Machine-learning estimates, not calculations

ML-HSE06 predicts that a nearest-neighbor pair of Ta at an Y site and substitutional C on the Y sublattice in cubic Y2O3 (space group Ia-3) has an association energy for C_Y(-1) + Ta_Y(0) → C_Y–Ta_Y(-1) of 2.42 eV.

ML-estimated HSE06 predicts that Ti on Sc's site next to interstitial H in bixbyite Sc2O3 has an association energy for Ti_Sc(-1) + H_i(-1) → Ti_Sc–H_i(-2) of -0.17 eV.

estimated HSE06 gives the Ni interstitial next to C on the Al sublattice in theta-Al2O3 a fixed-charge binding energy for C_Al(0) + Ni_i(0) → C_Al–Ni_i(0) of 2.01 eV.

ML-estimated HSE06 predicts that an extra Be atom between lattice sites paired with substitutional Sc on the Zr site at nearest-neighbour distance in monoclinic ZrO2 (remark: shallow levels aren't counted) has a +1/-1 ionization level above the VBM of 4.55 eV.

estimated HSE06 gives a single Co interstitial in the first coordination shell of a single La atom replacing Hf in monoclinic HfO2 a binding energy associated with La_Hf(-1) + Co_i(+3) → La_Hf–Co_i(+2) of 1.04 eV.

ML-HSE06 gives the nearest-neighbour pair of one Ni atom in an interstitial position and an interstitial Cl atom in 4H-SiC (space group P63mc) (remark: shallow levels aren't counted) a ε(+1/0) above the valence band maximum of 2.35 eV.

ML-predicted HSE06 gives the -4 state of Cd on the Ga site paired with a Ga vacancy in zinc-blende GaAs a migration barrier of 2.05 eV.

ML-HSE06 gives an interstitial Cl atom as a nearest neighbour of interstitial N in anatase TiO2 (space group I41/amd) a binding energy at E_F = the conduction band's bottom of 0.39 eV.